Approximate values from a learned model for possibly hypothetical materials (not calculations):

We ran ML-r2SCAN+U on Zn2ZrO4 [P4322] and found that its ε_∞ is 4.20.

When NaCdLuH₆ [P321, no. 150] is calculated with ML-HSE06, the ε_∞ is 4.35.

We ran ML-r²SCAN on V2WSe8 [Cm] and found that its electronic dielectric permittivity ε_el (r2SCAN meta-GGA) is 13.3.

We ran ML-r²SCAN on BaCaGa₄O₈ [Imm2, no. 44] and found that its ε_∞ is 3.31.

When CrSbS3 [Pnma] is calculated with ML-r²SCAN, the ε_∞ is 10.6.

When Ra₉Sn₄O₁₆(O₂) [P4/m, no. 83] is calculated with ML-r²SCAN, the electronic dielectric permittivity ε_el (r2SCAN meta-GGA) is 4.12.

We ran ML-r2SCAN and r2SCAN+rVV10 on Na₃Ba₃GaAs₄ [P6₃mc, no. 186] and found that its ε_∞ is 7.74.

When La₂O₃ [Ia-3, no. 206] is calculated with ML-r²SCAN, the ε_∞ is 4.00.

We ran ML-HSE06 on AgMg2GaS4 [I-42m] and found that its ε_∞ is 4.62.

When LiTaSn₃Se₄S [P6₃mc, no. 186] is calculated with ML-r2SCAN and r2SCAN+rVV10, the ε_∞ is 15.8.

We ran ML-HSE06 on Na₂ZnRhF₇ [Imma, no. 74] and found that its ε_∞ is 2.24.

When AgAuBr₂ [R-3m, no. 166] is calculated with ML-HSEsol, the ε_∞ is 4.01.